Machine-learning estimates, not calculations

| formula | space group | case | functional | result |
|---|---|---|---|---|
| monoclinic HfO2 | - | In on Hf's site next to a vacancy of Hf | surrogate HSE06 | energy lowering upon pairing, In_Hf(-1) + v_Hf(+1) → In_Hf–v_Hf(0) 0.62 eV |
| 4H-SiC | - | substitutional Sc on the C sublattice next to interstitial F | surrogate HSE06 | fixed-charge binding energy for Sc_C(+1) + F_i(+1) → Sc_C–F_i(+2) 1.97 eV |
| β-Ga2O3 | - | substitutional iodine on the oxygen sublattice next to a silicon atom occupying a gallium site | ML-predicted HSE06 | pair binding energy for a Fermi level at the host's own trapped hole's level -1.33 eV |
| α-Al2O3 | - | substitutional P on the O site adjacent to Cl substituting for O | ML-estimated HSE06 | binding energy of the pair in charge state +3 -0.05 eV |
| wurtzite GaN | - | 1NN complex of a single O atom replacing N with a single Cl interstitial | estimated HSE06 | defect-pair binding energy for O_N(+1) + Cl_i(+1) → O_N–Cl_i(+2) -0.39 eV |
| diamond cubic Si | Fd-3m | Cl on Si's site next to interstitial Ni | ML-HSE06 | pair binding energy (Cl_Si(0) + Ni_i(0) → Cl_Si–Ni_i(0)) 0.58 eV |
| monoclinic ZrO2 | - | complex of C substituting for Zr and S substituting for O | ML-predicted HSE06 | binding energy (positive if they attract) (C_Zr(0) + S_O(+2) → C_Zr–S_O(+2)) 2.73 eV |